These calculated values have been blurred a little, so none is exact

Zirconium on the aluminum site beside substitutional hafnium on the aluminum sublattice in wurtzite AlN (P63mc) was studied in approximate HSE06 (remark: at or just beyond a band edge in HSE06), where its location of ε(-1/-2) above the valence band edge equals 5.33 eV.